Calculated results with some random noise added

Task: estimate the approximate DFT-HSE06 result for the Sr–H complex (Sr(Hf)–Hᵢ) in hafnium oxide (HfO₂) in Pca2₁.
Answer: transition level ε(−1/−3) measured down from the CBM 2.44 eV

Task: estimate the approximate DFT-HSE06 result for Mg on Si's site next to Sn on Si's site in alpha-quartz SiO2 in P3221 (remark: the host may rearrange around Mg_Si–Sn_Si(0)).
Answer: transition level ε(0/−1) measured down from the CBM 4.66 eV